Predictions of a model fitted to DFT for known or invented materials:

Task: estimate the ML-r2SCAN+rVV10 with HSE06 band edges result for rhombohedral Sb2Te2Se(0001)/tetragonal AgIn5Se8(001).
Answer: E_v(film) - E_v(substrate) 1.0 eV

Q: What does ML-DFT (r2SCAN) give for AlAuPd2 (112) (space group #129)?
A: The electron work function is 4.9 eV.

Q: What does ML-DFT (r2SCAN) give for ZnThGe (space group #194)?
A: The modulus of elasticity in shear is 66 GPa.

Q: What does ML-r2SCAN+rVV10 with HSE06 band edges give for Cu(111) on Ga2O3(100) (β-gallia structure)?
A: The Schottky barrier Φ_n is 0.6 eV.